Neural-network predictions for possibly hypothetical materials

crystal	symmetry	case	theory	remark	result
rhombohedral ScZrP₂	R-3m	(12-32) slab	ML-r2SCAN	-	adsorption energy of H by r2SCAN 0.26 eV
CaScBO4	P21/m	-	ML-r2SCAN	-	mean electron effective mass 2.09 m_e
tetragonal LiGaTe₂	I-42d	V_Li migration, ion charge: 1, path: the easiest	ML-r2SCAN+rVV10 on a learned potential's paths	-	migration barrier 0.56 eV
Fm-3m Na2O(110) on C2/m Ga4GeO8(001)	-	-	ML-r2SCAN+rVV10	this method failed a lab check	work of separation 1.72 J/m²
MgZn3O4	Pmn21	Cl on O's site, in the growth that favours it most	ML-r2SCAN with HSE06 band edges	further charges may be stable	formation energy with Fermi level in mid gap -0.17 eV
orthorhombic NaNb₃O₈	Cmcm	(001) slab, from the bulk band edges	ML-r2SCAN	-	ionization energy 7.11 eV
tetragonal ordered Cd₀.₇₅Zn₀.₂₅Se	I-42m	-	ML-r2SCAN, quasi-harmonic to first order	-	mean linear thermal expansion at 300 K by r2SCAN 5.5 10⁻⁶/K
cobalt monosilicide/β-Ga₂O₃(100) metal-semiconductor junction	-	-	ML-r2SCAN	-	interface energy 1.67 J/m²